Learned estimates of DFT results for known or invented materials.

According to ML-r2SCAN, BaS2Zn (space group I-42d) has a mean κ_lat at 300 K with no phonon–isotope scattering (r2SCAN phonon BTE) of 1.16 W m⁻¹ K⁻¹.
According to ML-r2SCAN+rVV10, Cu15FeH13I4O4 (space group P-1) has an electron effective mass of 1.40 m₀.
According to ML-r2SCAN+rVV10, NdCd (100) [Pm-3m] on top of Ti (0001) [P63/mmc], lattice match 2 (remark: this method failed a lab check) has a W_sep of 2.73 J m-2.
According to ML-HSE06, Al2Mn3O8 (space group C2/m) has a predicted energy gap of 2.44 eV.
According to ML-r2SCAN+rVV10, Cr(110) on Pd2Si(11−21) (Fe2P structure) (remark: this method failed a lab check) has a W_sep of 3.70 J m-2.
At the ML-r2SCAN with HSE06's shift level, amorphous Ni22Ga32Al17Te29 (remark: a learned potential made the glass; this method failed a lab check) shows a predicted optical band gap Eg from the Tauc plot of 1.47 eV.
At the ML-r2SCAN+rVV10 with HSE06 band edges level, Fm-3m RbCl(110) on R-3c In2O3(01-12) shows a band offset VBM(film) − VBM(substrate) of -1.03 eV.
According to ML-HSE06, a (110) slab of BLiO3Zn (space group Cc) (from the bulk band edges) has an IP of 7.39 eV.
At the ML-r2SCAN level, the (312) surface of Rb2CrO4 (space group I213) (from the bulk band edges) shows an IP of 6.33 eV.
At the ML-r2SCAN level, Ga2Mn5Si (space group Cmcm) shows an electron-phonon resistivity at 300 K of 63 uOhm cm.
According to ML-r2SCAN+rVV10, BaHNSr (space group P21/c) has an incompressibility of 38.9 GPa.
According to ML-r2SCAN+U+rVV10, BiO3V (space group P21/c) has a shear modulus G of 70 GPa.